ML estimates for materials that may not exist (not first-principles results).

Compound, Symmetry, System, Functional, Remark, Result
SrS, Fm-3m, Y on Sr's site, ML-HSE06, further charges may be stable, trap level Et − Ev (+1/0) 3.45 eV
Si0.8Y0.2O1.157N0.496 glass, -, -, ML-r2SCAN, a learned potential made the glass, estimated Eg including tail states 3.65 eV
cubic CoSbZr, No. 216, -, ML-HSE06, -, optical permittivity ε_opt 15.6
amorphous Si74P15As11 oxide, -, -, ML-r²SCAN with HSE06's shift, a learned potential made the glass; this method failed a lab check, estimated Tauc gap 6.27 eV
CuRe electrode on a-HfO2, -, -, ML-r2SCAN, a learned potential made the glass; this method failed a lab check, effective work function 4.01 eV
fcc palladium(100)/cubic carbon(110) contact, -, -, ML-r²SCAN+rVV10 with HSE06 band edges, this method failed a lab check, n-type Schottky barrier 4.09 eV
70.2ZnO·19.9SnO2·4.7Ga2O3·5.2MgO glass, -, -, ML-r²SCAN+rVV10, a learned potential made the glass, density (d) 5.74 g/cc
P63/mmc MgMoN2(10-12) on P212121 As2O5(100), -, -, ML-r²SCAN+rVV10 with HSE06 band edges, -, band offset VBM(MgMoN2) − VBM(As2O5) 3.56 eV
43.2Ta2O5·26.3Nb2O5·25.4HfO2·5.1SiO2 glass, -, -, ML-r²SCAN+rVV10, a learned potential made the glass, density (d) 6.46 g/cc
cubic CaSe, No. 225, "(110) face, from the bulk band edges", ML-HSE06, -, ionization energy 5.26 eV
"interface of strontium hafnate with Sr0.5Pb0.5ZrO3, (001) orientation, at the in-plane lattice constant of YAlO3", -, -, an ML model of a dielectric-dependent hybrid + SOC, this method failed a lab check, band offset CBM(Sr0.5Pb0.5ZrO3) − CBM(SrHfO3) -0.95 eV
hexagonal N2P2Pb7Ta7, No. 193, -, ML-r2SCAN, -, estimated Eg 0.00 eV
Pt, Fm-3m, dilute Sn solute, ML-r2SCAN, -, heat of solution ΔH_sol from the pure element -1.45 eV
"interface of Zn0.25Mg0.75Se with Hg0.0625Zn0.9375Se, (110) orientation, at the in-plane lattice constant of GaAs", -, -, ML-HSE06 + SOC, this method failed a lab check, band offset VBM(Zn0.25Mg0.75Se) − VBM(Hg0.0625Zn0.9375Se) -0.61 eV
In0.125Ga0.875As/Al0.6875Ga0.3125As0.5625P0.4375 on In0.5625Al0.4375P(001), -, -, ML-HSE06 + SOC, this method failed a lab check, band offset VBM(In0.125Ga0.875As) − VBM(Al0.6875Ga0.3125As0.5625P0.4375) 0.51 eV
"interface of β-Al0.75Ga1.25O3 with β-AlIn0.5Ga0.5O3, (−201) orientation, at the in-plane lattice constant of β-Ga2O3", -, -, an ML model of a dielectric-dependent hybrid + SOC, this method failed a lab check, band offset CBM(β-AlIn0.5Ga0.5O3) − CBM(β-Al0.75Ga1.25O3) -0.28 eV
MnGe, Pm-3m, (110) surface, ML-RPBE, -, DFT (RPBE) adsorption energy for Cl* -0.70 eV
60.2TeO2·16.1TiO2·16.1ZrO2·7.5Ta2O5 glass, -, -, ML-r²SCAN with HSE06's shift, a learned potential made the glass; this method failed a lab check, estimated Tauc gap 3.74 eV
orthorhombic Cd4STe3, No. 25, "point defect Te_Cd, in the growth that favours it most", ML-r²SCAN+rVV10 with HSE06 band edges, further charges may be stable, midgap formation energy 1.53 eV
hexagonal CoIn3Ru2Sn3, No. 189, -, ML-r2SCAN, -, intraband plasma frequency 3.16 eV
monoclinic SbSe4Y, No. 9, point defect Se_Y, ML-DD-RSH-CAM, further charges may be stable, trap level Et − Ev (+1/0) 0.60 eV
hexagonal Zr, No. 194, dilute limit of Co doping, ML-r2SCAN, -, heat of solution ΔH_sol from the pure element 1.00 eV
CdAg8Sn3Se8, P21/c, -, ML-HSE06, -, estimated Eg 1.07 eV
Mg(0001) on La-ended La2SiO5(010) (X1 oxyorthosilicate structure), -, -, ML-r²SCAN+rVV10, this method failed a lab check, reversible work per unit area to separate the interface into two free surfaces 0.76 J/m2
FeCu3N, Pm-3m, (310) surface, ML-r2SCAN, -, vacuum work function 4.54 eV
orthorhombic FeMn11Ni24, No. 21, -, ML-HSE06, -, estimated Eg 0.00 eV
rhombohedral Ag2Sr3, No. 148, -, ML-r2SCAN, -, modulus of elasticity in shear 9.6 GPa
As9Sb24Se67 glass, -, -, ML-HSE06, a learned potential made the glass, estimated E_gap (excl. tail states) 1.60 eV
Ge53Te32Se15 glass, -, -, ML-r²SCAN with HSE06's shift, a learned potential made the glass; this method failed a lab check, estimated Tauc gap 0.41 eV
hexagonal B6CrTa2, No. 191, -, ML-r2SCAN, -, modulus of elasticity in shear 215 GPa
monoclinic Na3O4U, No. 13, -, ML-HSE06, -, estimated Eg 3.83 eV
trigonal Ge4Hf3Pt4Zr, No. 164, (01-12) face, ML-RPBE, -, *OH adsorption energy ΔE from RPBE -1.62 eV